Predictions of a model fitted to DFT for materials that may not exist:

Q: What does ML-DFT-r2SCAN give for crystalline CdC on amorphous Al2O3 (remark: a learned potential made the glass)?
A: The unrelaxed work of separation is 1.08 J/m².

Q: What does ML-DFT-r2SCAN give for tetragonal Ni2Pt (0 0 1) (I4/mmm)?
A: The work function is 4.89 eV.

Q: What does ML-HSE06 + SOC give for the junction between In0.25Ga0.75As and In0.1875Al0.8125P (substrate: ZnSe0.8125Te0.1875(110)) (remark: this method failed a lab check)?
A: The electron barrier from the first layer into the second is 0.28 eV.

Q: What does ML-DFT-r2SCAN give for the (100) surface of Au4Al (P213)?
A: The work function is 4.88 eV.